Compound	Symmetry	Case	Functional	Remark	Result
Zr-ended orthorhombic perovskite-type CaZrO3(010) with a CuPd(110) overlayer	-	-	ML-r²SCAN+rVV10 with HSE06 band edges	-	electron barrier 2.66 eV
amorphous Zr66Cr28Ti6 oxide	-	-	ML-r²SCAN+rVV10	a learned potential made the glass	density 5.14 g/cm³
Rb2Se(110) [Fm-3m] covered by NiAl(110) [Pm-3m]	-	-	ML-r²SCAN+rVV10 with HSE06 band edges	this method failed a lab check	electron barrier 0.54 eV
CuBO2	I-42d	Mg substituting for Cu (Mg_Cu)	ML-hybrid DFT (HSE06)	further charges may be stable	transition level above valence band (+1/0) 2.94 eV